Machine-learning estimates, not calculations

Compound & Functional & Remark & Result \\
\hline
trigonal MgBr$_{2}$(0001)/cubic MgSe$_{2}$(110) & ML-predicted r2SCAN+rVV10 & - & work of separation per unit area 0.16 J/m² \\
Ca(001) on OsB2(110) (ruthenium diboride structure) & ML-predicted r2SCAN+rVV10 & this method has passed no lab check, and failed one on pairs that react & interface separation energy 2.53 J/m² \\